Read every value below as a machine-learned estimate of what the stated method would give, not as a calculation or measurement. Some random noise has been added.

Modelling one Ti atom in an interstitial position added to a vacancy with one Te on neighbouring lattice sites in germanium (Ge) with ML-estimated HSE06 hybrid DFT, one finds that the capture energy (drop in energy on adding one neutral interstitial to the neutral cluster) is 2.6 eV.
In this work, the total vacancy-dopant binding energy for a monovacancy with one S and one Sb substituted in its first shell in diamond cubic Si (Fd-3m) (remark: all defects neutral) at the ML-estimated HSE06 hybrid DFT level is 4.13 eV.
With the ML-estimated r²SCAN+rVV10 functional, the relaxed separation work (lower of the values for leaving the impurity on the film or on the substrate) for a film of Ni (111) on rock salt-structured TaN (001) with F at a coverage of 0.61 ML at the interface (remark: this method has passed no lab check, and failed one on pairs that react) works out to 0.5 J/m².
Note that the ML-estimated HSE06 hybrid DFT Eb for neutral defects (> 0 is attractive) for a vacancy of Ge next to La on Ge's site in diamond-cubic Ge (Fd-3m) is 2.79 eV.
The ML-estimated r2SCAN meta-GGA functional places the interface segregation energy for In occupying one Si site where amorphous Al0.6Ti0.4O1.7 meets Si (100) (remark: an idealized interface; a learned potential made the glass) at -0.3 eV.
The ML-estimated HSE06 hybrid DFT data give the Eb (positive if bound) for neutral pair from neutral constituents for substitutional beryllium on the copper site next to lithium in an interstitial position (Be_Cu–Li_i) in cubic Cu2O (Pn-3m) as 1.3 eV.
This section concerns corundum-structured Al2O3 (11-20) coated with Pd (001), with 1.4e15 atoms/cm² of P at the boundary (remark: this method failed a lab check: a work of adhesion's change between two substrates), whose film-substrate work of separation (including relaxation, with the impurity remaining on the surface where it is more stable) in ML-estimated r²SCAN+rVV10 is 0.5 J/m².
Result for the Ga (010)/W2C (111) junction incorporating 3/4 ML of S (remark: not checked against measurements), ML-estimated r2SCAN meta-GGA level, relaxed film-substrate work of separation: about 0.7 J/m².
At the ML-estimated HSE06 hybrid DFT level, the binding energy (positive if they attract) (between neutral defects) for Ni_i-S_i in silicon-I is about 1.0 eV.
If you need the minimum segregation energy (interface minus semiconductor interior, at the most favourable site) for Au at an interstitial site at the interface of Si (110) with an overlayer of VGe2 (CrSi2 type) (remark: an idealized interface), ML-estimated r2SCAN meta-GGA gives -2.53 eV.
As for a single Co interstitial in the interfacial region of La2Ni3/Si (100) (remark: an idealized interface), the segregation energy with ML-estimated r2SCAN meta-GGA comes out at -2.4 eV.
When the H_O–Mn_Sr center in antiferrodistortive strontium titanate is treated with ML-estimated HSE06 hybrid DFT, the pair binding energy for neutral pair from neutral constituents (isolated defects minus complex) is 2.0 eV.
